Machine-learning estimates for real and hypothetical materials (not first-principles results)

We ran ML-r2SCAN+rVV10 on BaSr3Bi2P (P21/m) and found that its formation energy is -1.12 eV per atom.

When the Rh (110)/1L SnS2 junction is calculated with ML-r2SCAN+rVV10 with HSE06 band edges (remark: this method failed a lab check), the electron barrier is 0.61 eV.